| Compound | Method | Remark | Estimated Tauc gap [eV] |
|---|---|---|---|
| amorphous Hf37Ni26Nb20Ti17 oxide | ML-r2SCAN with HSE06's shift | a learned potential made the glass; this method failed a lab check | 4.17 |
| amorphous Y84Ta16 oxide | ML-r2SCAN with HSE06's shift | a learned potential made the glass; this method failed a lab check | 5.12 |
| amorphous As39Ge30Ga13Se18 | ML-r2SCAN with HSE06's shift | a learned potential made the glass; this method failed a lab check | 0.69 |
| non-crystalline (TiO2)0.53(GeO2)0.26(PbO)0.21 | ML-r2SCAN with HSE06's shift | a learned potential made the glass; this method failed a lab check | 3.93 |
| amorphous Bi40Ga32Se28 | ML-r2SCAN with HSE06's shift | a learned potential made the glass; this method failed a lab check | 0.65 |
| non-crystalline (SiO2)0.726(Y2O3)0.217(Al2O3)0.057 | ML-r2SCAN with HSE06's shift | a learned potential made the glass; this method failed a lab check | 6.46 |
| non-crystalline (ZrO2)0.53(BaO)0.47 | ML-r2SCAN with HSE06's shift | a learned potential made the glass; this method failed a lab check | 5.12 |
| non-crystalline W22Te13Se65 | ML-r2SCAN with HSE06's shift | a learned potential made the glass; this method failed a lab check | 1.51 |
| non-crystalline (Al2O3)0.483(B2O3)0.212(GeO2)0.169(TiO2)0.136 | ML-r2SCAN with HSE06's shift | a learned potential made the glass; this method failed a lab check | 4.43 |
| non-crystalline (ZrO2)0.606(Ta2O5)0.158(SiO2)0.182(Y2O3)0.055 | ML-r2SCAN with HSE06's shift | a learned potential made the glass; this method failed a lab check | 5.01 |
| amorphous Si49Al24Ba19Ca8 oxynitride with 51% N | ML-r2SCAN with HSE06's shift | a learned potential made the glass; this method failed a lab check | 4.36 |
| amorphous Si69Al18Zr13 oxide | ML-r2SCAN with HSE06's shift | a learned potential made the glass; this method failed a lab check | 5.90 |
| non-crystalline Ge56Se44 | ML-r2SCAN with HSE06's shift | a learned potential made the glass; this method failed a lab check | 0.64 |
| amorphous Si36Se38S26 | ML-r2SCAN with HSE06's shift | a learned potential made the glass; this method failed a lab check | 2.78 |
| non-crystalline Ge18Te18Se64 | ML-r2SCAN with HSE06's shift | a learned potential made the glass; this method failed a lab check | 1.31 |
| non-crystalline La0.74Si0.26O1.397N0.155 | ML-r2SCAN with HSE06's shift | a learned potential made the glass; this method failed a lab check | 4.24 |
| non-crystalline (ZrO2)0.701(Al2O3)0.195(La2O3)0.104 | ML-r2SCAN with HSE06's shift | a learned potential made the glass; this method failed a lab check | 5.35 |
| non-crystalline Si0.75Zr0.25O0.38N1.08 | ML-r2SCAN with HSE06's shift | a learned potential made the glass; this method failed a lab check | 3.53 |
| non-crystalline Se67S33 | ML-r2SCAN with HSE06's shift | a learned potential made the glass; this method failed a lab check | 1.71 |
| melt-quenched amorphous Si14.8P11.6Hf5O68.6 | ML-r2SCAN with HSE06's shift | a learned potential made the glass; this method failed a lab check | 6.63 |
| amorphous Ba79Al21 oxide | ML-r2SCAN with HSE06's shift | a learned potential made the glass; this method failed a lab check | 3.95 |
| amorphous Sb43Al37B20 oxide | ML-r2SCAN with HSE06's shift | a learned potential made the glass; this method failed a lab check | 3.66 |
| non-crystalline Si0.92La0.08O1.084N0.584 | ML-r2SCAN with HSE06's shift | a learned potential made the glass; this method failed a lab check | 5.25 |
| amorphous Cu72Zr21La7 oxide | ML-r2SCAN with HSE06's shift | a learned potential made the glass; this method failed a lab check | 3.65 |
| amorphous Hf51Co31Si18 oxide | ML-r2SCAN with HSE06's shift | a learned potential made the glass; this method failed a lab check | 4.45 |
| non-crystalline (HfO2)0.636(Al2O3)0.156(ZrO2)0.208 | ML-r2SCAN with HSE06's shift | a learned potential made the glass; this method failed a lab check | 5.43 |
| amorphous Bi81Y19 oxide | ML-r2SCAN with HSE06's shift | a learned potential made the glass; this method failed a lab check | 3.04 |
| non-crystalline Sb63Te14Se23 | ML-r2SCAN with HSE06's shift | a learned potential made the glass; this method failed a lab check | 0.41 |
| non-crystalline Sn6As43Te22Se29 | ML-r2SCAN with HSE06's shift | a learned potential made the glass; this method failed a lab check | 0.90 |
| non-crystalline Ge67Te33 | ML-r2SCAN with HSE06's shift | a learned potential made the glass; this method failed a lab check | 0.33 |
| non-crystalline In13Sb14Se73 | ML-r2SCAN with HSE06's shift | a learned potential made the glass; this method failed a lab check | 1.22 |
| non-crystalline Ge16Sb69P4Te11 | ML-r2SCAN with HSE06's shift | a learned potential made the glass; this method failed a lab check | 0.27 |